Surrogate-model predictions

* monoclinic zirconia, Li_Zr-As_O associate: surrogate HSE06 (remark: shallow levels aren't counted) (0/−2) thermodynamic transition level above the valence band edge 3.15 eV
* CaF2 [Fm-3m], Mn on Ca's site next to interstitial N: ML-HSE06 (remark: shallow levels aren't counted) (+4/+3) thermodynamic transition level above the valence band edge 0.86 eV
* cubic cadmium telluride, Li_Cd-Ga_Cd associate: surrogate HSE06 Eb for Ga_Cd• + Li_Cd′ ⇌ (Ga_Cd–Li_Cd)× (energy released on pairing) 0.32 eV
* 4H-SiC [P63mc], Re on C's site next to Ta on C's site: ML-HSE06 (remark: shallow levels aren't counted) (+1/0) thermodynamic transition level below the conduction band edge 0.85 eV
* monoclinic hafnium oxide, Ni_Hf-N_O associate: ML-predicted HSE06 (remark: shallow levels aren't counted) (+1/0) thermodynamic transition level below the conduction band edge 3.31 eV
* low quartz (silica), Be_i-P_Si associate: surrogate HSE06 Eb for neutral pair from neutral constituents (energy released on pairing) 1.47 eV
* monoclinic gallium oxide, Mo_Ga-Ag_Ga associate: ML-predicted HSE06 Eb for neutral pair from neutral constituents (energy released on pairing) 3.48 eV
* wurtzite zinc oxide, Li_Zn-C_O associate: ML-HSE06 (remark: shallow levels aren't counted) (+3/+1) thermodynamic transition level above the valence band edge 1.08 eV
* bixbyite In2O3 [Ia-3], Na on In's site next to interstitial O: estimated HSE06 Eb for Na_In× + O_i• ⇌ (Na_In–O_i)• (energy released on pairing) 2.12 eV
* alpha-alumina, Y_Al-Sb_Al associate: surrogate HSE06 (remark: shallow levels aren't counted) (0/−2) thermodynamic transition level above the valence band edge 6.77 eV
* wurtzite gallium nitride [P6_3mc], Na_i-F_N associate: ML-estimated HSE06 Eb for EF at midgap (energy released on pairing) -1 eV
* monoclinic HZO [Pc], Vac_Hf-N_O associate, atomically ordered alloy: ML-estimated HSE06 (remark: shallow levels aren't counted) (0/−1) thermodynamic transition level below the conduction band edge 2.86 eV
* Si2N2O [Cmc21], Fe on Si's site next to Nb on Si's site: ML-predicted HSE06 (remark: shallow levels aren't counted) (−1/−2) thermodynamic transition level above the valence band edge 4.94 eV
* 2H-tungsten diselenide [P6_3/mmc], Vac_W-Cu_W associate: ML-predicted HSE06 (remark: shallow levels aren't counted) (−2/−3) thermodynamic transition level above the valence band edge 1.26 eV
* diamond cubic silicon, Li_i-Sb_Si associate: ML-estimated HSE06 (remark: shallow levels aren't counted) (+2/0) thermodynamic transition level above the valence band edge 0.99 eV
* rhombohedral lanthanum aluminate [R-3c], Co_i diffusion, rhombohedral, triply positive: ML-estimated r²SCAN migration barrier 2.63 eV
* rhombohedral yttrium oxyfluoride [R-3m], diffusion of Y-site Sr via Y vacancies, rhombohedral, net charge -4: ML-r²SCAN migration barrier 2.91 eV
* cubic gallium arsenide [F-43m], Cd_i diffusion, zinc-blende, doubly positive: surrogate HSE06 migration barrier 0.67 eV
* cubic carbon [Fd-3m], diffusion of C-site Ru via C vacancies, diamond-cubic, net charge 0: ML-estimated r²SCAN migration barrier 8.22 eV
* alpha-quartz germanium dioxide [P3_121], Mg_Ge-Lu_Ge associate: ML-HSE06 (remark: shallow levels aren't counted) (−2/−3) thermodynamic transition level above the valence band edge 4.34 eV
* cubic boron nitride [F-43m], Na_B-Cl_N associate: ML-HSE06 (remark: shallow levels aren't counted) (+2/+1) thermodynamic transition level above the valence band edge 0.39 eV
* tetragonal hafnium silicate [I4_1/amd], N_i diffusion, zircon-type, singly negative: ML-predicted r²SCAN migration barrier 1.23 eV
* cubic gallium phosphide [F-43m], Ag_i diffusion, zinc-blende, doubly positive: ML-predicted HSE06 migration barrier 0.68 eV
* cubic yttrium oxide, Ti_Y-Al_Y associate: surrogate HSE06 Eb for Al_Y• + Ti_Y• ⇌ (Al_Y–Ti_Y)•• (energy released on pairing) 0.25 eV